According to ML-r2SCAN with HSE06 band edges, Ni3Ge on c-BN(001) (remark: this method failed a lab check) has an n-type barrier height of 3.47 eV. At the ML-PBE0 level, orthorhombic ScGaO$_3$ (space group Ibca) (remark: without LO-TO splitting) shows a highest optical phonon frequency at Γ of 722 cm^-1. At the ML-r2SCAN meta-GGA level, Al$_3$Mo/a-SiO$_2$ (remark: a learned potential made the glass; this method failed a lab check) shows an EWF of 4.00 eV. At the ML-r2SCAN meta-GGA level, SrCu(SeO3)2 (space group P21/c) shows an E$_f$ of -1.44 eV/atom.